Mg7Pd(O2)8 (P-1)
functional: ML-DFT (r2SCAN)
bulk modulus K: 142 GPa

C5H4Cl2N2O (Pna21)
functional: ML-r2SCAN+rVV10
conduction-band effective mass: 5.5 mₑ